{"compound": "Zr8Sn3As4O32", "space_group": "P-31m, trigonal", "method": "ML-r2SCAN meta-GGA", "energy of formation [eV per atom]": -2.6}
{"compound": "Pb5H5NO3SZn", "space_group": "P21/c", "method": "ML-r²SCAN+rVV10", "energy of formation [eV per atom]": -0.7}